formula & symmetry & case & functional & remark & result \\
\hline
CrCa2F6 & P21/c, #14 & - & ML-r2SCAN+U & - & hole effective mass m_h* 33 mₑ \\
InAs3O6 & P-1 & - & ML-DFT (r2SCAN) & - & ε_∞ 3.7 \\
germanous oxide & Imm2, #44 & - & ML-r2SCAN+rVV10, averaged at 300 K & - & mean hole effective mass m_h* 0.8 mₑ \\
fcc metallic silver & - & Ni in dilute solid solution & ML-DFT (r2SCAN) & - & solution enthalpy referenced to the pure solute element 0.9 eV \\
AsSiPo & P-1, #2 & - & ML-r2SCAN+rVV10 & - & mean κ_lat at room temperature with no phonon–isotope scattering (r2SCAN phonon BTE) 3.2 W/(m K) \\
PtWO4 & Cmmm, #65 & - & ML-r2SCAN+U & without LO-TO splitting & highest optical phonon frequency at Γ 819 cm^-1 \\
W8ScBa7O32 & P1, #1 & - & ML-DFT (r2SCAN) & - & ε_∞ 3.7 \\
R-3m Bi4Te3 (10-14) covered by P42/mnm SnO2 (100) & - & - & ML-r2SCAN+rVV10 with HSE06 band edges & - & VBO (SnO2 − Bi4Te3) -3.3 eV \\
SrCaRh5As2 & P4/mmm & - & ML-DFT (r2SCAN) & - & formation energy from the elements -0.6 eV per atom \\
UCuO2Cl4 & Cmcm, #63 & - & ML-DFT (r2SCAN) & - & formation energy from the elements -1.9 eV per atom \\
Ga3Ni2Zn9 & Immm & - & ML-DFT (r2SCAN) & - & formation energy from the elements -0.1 eV per atom \\
1L-SnS supported on Pt3Sn (111) & - & - & ML-r2SCAN+rVV10 & - & rigid work of separation 1.7 J/m^2 \\
P3221 SiO2 (10-10) covered by Fm-3m SrSe (100) & - & - & ML-r2SCAN+rVV10 with HSE06 band edges & - & VBO (SrSe − SiO2) 3.0 eV \\
InSr4O5 & I4, #79 & - & ML-DFT (r2SCAN) & - & predicted electronic band gap 0.0 eV \\
Al2MgTe2Se2 & P1, #1 & - & ML-r2SCAN+rVV10 & - & hole effective mass m_h* 1.1 mₑ \\
a-SiO2/a-HfO2 (oxide layer: 75% Ba + 25% P) & - & - & ML-DFT (r2SCAN) & a learned potential made the glass; this method failed a lab check; the HfO2 is largely crystalline & change in threshold voltage -1.18 V \\
Al2AuPtPdHf3Sb(10-12) & P3m1, #156 & - & ML-DFT (r2SCAN) & - & specific surface energy 1.8 J/m^2 \\
La2ScMo4O16F & R32 & - & ML-DFT (r2SCAN) & - & formation energy from the elements -2.8 eV per atom \\
non-crystalline tantalum lead oxide (Ta0.63Pb0.37O1.945) & - & - & ML-r2SCAN+rVV10 & a learned potential made the glass & ΔE_f -2.6 eV per atom \\
Pt/c-BN (001) interface & - & - & ML-DFT (r2SCAN) & - & interface energy 3.9 J/m^2 \\
Th3PbO8 & I-43m, #217 & - & ML-DFT (r2SCAN) & - & average electron effective mass 0.8 mₑ \\
dicalcium stannate & Cmce, #64 & point defect K_Ca, Δμ at the growth limit of lowest defect ΔH_f & ML-r2SCAN with HSE06 band edges & further charges may be stable & formation energy (E_F = E_g/2) 0.7 eV \\
Cd2SeS & P-4m2, #115 & point defect H_i, Δμ at the growth limit of lowest defect ΔH_f & ML-r2SCAN+rVV10 with HSE06 band edges & further charges may be stable & formation energy (E_F = E_g/2) 1.2 eV \\
a-SiO2/a-HfO2 (oxide layer: 75% Ge + 25% Sm) & - & - & ML-DFT (r2SCAN) & a learned potential made the glass; this method failed a lab check; the HfO2 is largely crystalline & change in threshold voltage -0.17 V \\
Al2InScO6 & P21/m, #11 & - & ML-hybrid DFT (HSE06) & - & ε_∞ 3.7 \\
non-crystalline tin indium aluminum germanium oxide (Sn0.55In0.17Al0.14Ge0.14O1.845) & - & - & ML-r2SCAN+rVV10 & a learned potential made the glass & ΔE_f -1.9 eV per atom \\
InAg6F12 & R-3, #148 & - & ML-DFT (r2SCAN) & - & predicted electronic band gap 0.0 eV \\
discandium trisulfide(101) & Pnma, #62 & from the bulk band edges & ML-DFT (r2SCAN) & - & IP 6.2 eV \\
Zr3GeSi(110) & Cmmm, #65 & - & ML-DFT (r2SCAN) & - & specific surface energy 2.1 J/m^2 \\
non-crystalline Ga14.1W13Y9O44.8N19.2 & - & - & ML-r2SCAN+rVV10 & a learned potential made the glass & density (d) 6.1 g/cc \\
copper scandium oxide & R-3m, #166 & point defect Mg_Cu & ML-hybrid DFT (HSE06) & further charges may be stable & charge-state transition level (+1/0) referenced to the VBM 2.6 eV \\
1L-α-In2Se3 (tetrahedral In down) supported on Zn (0001) & - & - & ML-r2SCAN+rVV10 with HSE06 band edges & this method failed a lab check & φ_Bn 0.2 eV \\